Estimated by a model fitted to DFT

Calculations on interstitial Cu next to interstitial Cu in silicon with estimated HSE06 yield a binding energy (positive if they attract) (Cu_i(+1) + Cu_i(+1) → Cu_i–Cu_i(+2)) of -0.21 eV.
With surrogate HSE06, we obtain for a nearest-neighbor pair of Se at an As site and substitutional Hf on the B sublattice in cubic BAs a charge-neutral pair binding energy of 1.18 eV.
With estimated HSE06, we obtain for Sn on the Si sublattice next to the B-on-Si substitution in β-Si3N4 a complex binding energy, B_Si(0) + Sn_Si(0) → B_Si–Sn_Si(0) of 0.32 eV.
Calculations on a K_i interstitial beside N in place of one Ge atom in diamond-cubic Ge (Fd-3m) with ML-HSE06 yield a binding energy with pair and constituents neutral of 1.39 eV.
Calculations on O on C's site next to interstitial K in diamond with estimated HSE06 yield a binding energy (positive if they attract) (O_C(-2) + K_i(+1) → O_C–K_i(-1)) of 5.13 eV.
With ML-predicted HSE06, we obtain for sodium at a hafnium site paired with a copper atom at an interstitial site in m-HfO2 an association energy for Na_Hf(-3) + Cu_i(-1) → Na_Hf–Cu_i(-4) of 0.05 eV.
Calculations on a F atom at an interstitial site beside a Si_In substitution in CuAu-I ordered InGaAs2 (P-4m2) (an ordered alloy) with estimated HSE06 yield a defect-pair binding energy for Si_In(+1) + F_i(-1) → Si_In–F_i(0) of 0.46 eV.
With ML-HSE06, we obtain for an extra, interstitial Li atom beside W in place of one Zr atom in HfZrO4 (Pc) (an ordered alloy) a binding energy of the complex formed via W_Zr(-3) + Li_i(0) → W_Zr–Li_i(-3) of 1.11 eV.
With surrogate HSE06, we obtain for Zn on Si's site next to interstitial O in alpha-quartz SiO2 a neutral complex dissociation energy of 2.23 eV.
Calculations on the nearest-neighbour pair of W occupying one Zr site and a single Si atom replacing Zr in monoclinic ZrO2 with estimated HSE06 yield a binding energy (positive if they attract) (Si_Zr(-1) + W_Zr(0) → Si_Zr–W_Zr(-1)) of 0.12 eV.
Calculations on the Si_La substitutional defect immediately neighbouring C on the La sublattice in hexagonal La2O3 with surrogate HSE06 yield a binding energy of the pair in charge state +2 of 0.74 eV.
Calculations on the 1NN complex of Ag at a site normally held by Al with a single W atom replacing Al in theta-Al2O3 with ML-estimated HSE06 yield a charge-conserving binding energy for Ag_Al(-2) + W_Al(+1) → Ag_Al–W_Al(-1) of 1.19 eV.
Calculations on a nearest-neighbor pair of a H atom at an interstitial site and Te at a N site in alpha-GaN with ML-HSE06 yield a binding energy in the neutral charge state of 1.75 eV.
Calculations on the nearest-neighbour configuration of the In_Zn substitutional defect and an interstitial Li atom in sphalerite (ZnS) with ML-estimated HSE06 yield a complex binding energy with E_F at the conduction band's bottom of 0.87 eV.
With surrogate HSE06, we obtain for a vacancy of C next to interstitial Cr in 4H-SiC (P63mc) a binding energy (positive if they attract) (between neutral defects) of 3.79 eV.
With ML-HSE06, we obtain for Al on the W sublattice paired with the Mg-on-W substitution at nearest-neighbour distance in 2H-WSe2 (P63/mmc) a binding energy (positive if they attract) (Al_W(-1) + Mg_W(0) → Al_W–Mg_W(-1)) of 0.82 eV.
Calculations on substitutional Ti on the Ga site paired with the Sc-on-Ga substitution at nearest-neighbour distance in zinc-blende GaAs (F-43m) with surrogate HSE06 yield a Fermi-level-dependent binding energy at the valence band's top of 0.05 eV.
Calculations on the Ca_Ga-Si_Ga pair in β-Ga2O3 with ML-HSE06 yield a complex binding energy, Ca_Ga(-1) + Si_Ga(+1) → Ca_Ga–Si_Ga(0) of 0.56 eV.
With ML-HSE06, we obtain for Ta on Ge's site next to a vacancy of Ge in alpha-quartz GeO2 a fixed-charge binding energy (q = +2) of 2.23 eV.
With surrogate HSE06, we obtain for a single F atom replacing O in the first coordination shell of Ta substituting for Si in Si2N2O (Cmc21) a binding energy of the pair in charge state -1 of 1.3 eV.
Calculations on fluorine at an oxygen site beside carbon on the oxygen site in bixbyite Y2O3 with estimated HSE06 yield a binding energy (attraction positive) for C_O(+4) + F_O(+1) → C_O–F_O(+5) of -0.88 eV.
With estimated HSE06, we obtain for the As_Zn substitutional defect paired with the P-on-Te substitution at nearest-neighbour distance in zinc-blende ZnTe a complex binding energy, As_Zn(+1) + P_Te(-1) → As_Zn–P_Te(0) of 0.75 eV.
Calculations on a nearest-neighbor pair of Zn substituting for Ga and an Al_Zn substitution in crystalline InGaZnO4, with Ga and Zn ordered in rows with ML-predicted HSE06 yield a pair binding energy (Al_Zn(+1) + Zn_Ga(-1) → Al_Zn–Zn_Ga(0)) of 0.44 eV.
Calculations on a nearest-neighbor pair of Ta on the Mo site and a Ge atom occupying a Mo site in molybdenite (MoS2) (P63/mmc) with ML-HSE06 yield a complex binding energy for total charge -1 of -0.03 eV.